Machine-learning estimates:

[ML-r²SCAN] K2(HNO3)F·H2O (space group P21/m) (remark: without LO-TO splitting): highest Γ-point phonon frequency = 3514 1/cm
[ML-r²SCAN+U] BiNi3O6 (space group P212121) (remark: without LO-TO splitting): highest Γ-point phonon frequency = 643 1/cm
[ML-r²SCAN] Pd9CrSc2 (space group P-3m1) (remark: without LO-TO splitting): highest Γ-point phonon frequency = 243 1/cm
[ML-r²SCAN+rVV10] In2Sr7Se5O4 (space group Cm) (remark: without LO-TO splitting): highest Γ-point phonon frequency = 491 1/cm
[ML-r²SCAN] In3Ge3Te5 (space group P1) (remark: without LO-TO splitting): highest Γ-point phonon frequency = 204 1/cm
[ML-r²SCANh] TcIn8As7S32 (space group C2) (remark: without LO-TO splitting): highest Γ-point phonon frequency = 430 1/cm
[ML-r²SCAN+U] Co3Hf2O8 (space group P3m1) (remark: without LO-TO splitting): highest Γ-point phonon frequency = 738 1/cm
[ML-r²SCAN] RuCu2Hf2LuO10 (space group Cccm) (remark: without LO-TO splitting): highest Γ-point phonon frequency = 776 1/cm
[ML-r²SCAN] IrAc2O6 (space group P21/c) (remark: without LO-TO splitting): highest Γ-point phonon frequency = 712 1/cm
[ML-r²SCAN] PbAu2(SO4)4 (space group C2/m) (remark: without LO-TO splitting): highest Γ-point phonon frequency = 1334 1/cm
[ML-r²SCAN] ZnIr2B2 (space group I4/mmm) (remark: without LO-TO splitting): highest Γ-point phonon frequency = 657 1/cm
[ML-r²SCAN+rVV10] NaBeGe2 (space group I-42d) (remark: without LO-TO splitting): highest Γ-point phonon frequency = 515 1/cm
[ML-r²SCAN] PtNiO3 (space group R3c) (remark: without LO-TO splitting): highest Γ-point phonon frequency = 667 1/cm
[ML-r²SCAN] Ti4GaSbO12 (space group P2/m) (remark: without LO-TO splitting): highest Γ-point phonon frequency = 832 1/cm
[ML-r²SCAN] Ra3SeO6 (space group Pca21) (remark: without LO-TO splitting): highest Γ-point phonon frequency = 723 1/cm
[ML-r²SCAN] Cd2YNbO6 (space group P21/c) (remark: without LO-TO splitting): highest Γ-point phonon frequency = 765 1/cm